# ML estimates (not simulated directly)

[ML-r2SCAN+rVV10] 1L-WSe2 supported on TaS2: unrelaxed work of separation = 0.35 J/m²